Zr2Sn3Si (Pmma) / ML-r2SCAN / Young's modulus 144 GPa
FeCo3Pt2 (P4/mmm, no. 123) / ML-r2SCAN / dip reflectance 58.3 %
C10H16ZnS10 (P-1, no. 2) / ML-r2SCAN+U+rVV10 shifted to the HSE06 gap / ideal solar conversion efficiency of a 0.5 micron thick PV cell without phonon-assisted absorption 4.9 %
Y3Al7AgAu3 (C2/m, no. 12) / ML-r2SCAN / resistivity–mean free path product along the best axis 16.0 ×10⁻¹⁶ Ω m²
Mn2SrN2 (C2/m) / ML-r2SCAN / average speed of sound 3.60 km/s
Ge(RuS3)2 (Pa-3, no. 205) / ML-r2SCAN shifted to the HSE06 gap / Abbe no. 7.7
Ca4Ta4AlNi3O24 (P42nm) / ML-r2SCAN+U / estimated slope of the minimum direct gap vs. ln(V/V_0) -1.16 eV
Ag2AlF5 (Immm, no. 71) / ML-r2SCAN+U / Young's modulus 63 GPa
Ba3CdTe4 (Cmmm) / ML-r2SCAN / frequency of the highest phonon mode 142 cm⁻¹
LaUSn2Ir3Pd8 (R3, no. 146) / ML-r2SCAN / estimated band gap including spin-orbit coupling 0.00 eV
IMgInCl6 (P312, no. 149) / ML-r2SCAN+rVV10 / energy separation between the two highest valence bands 0.121 eV
Y2Ni2Sn15 (R-3m, no. 166) / ML-r2SCAN / ε_2 at 5 eV excluding the intraband (Drude) term 5.36